ML-DFT-HSE06 gives Sr₂(OH)₂ICl (#156) a predicted band-gap energy of 4.50 eV.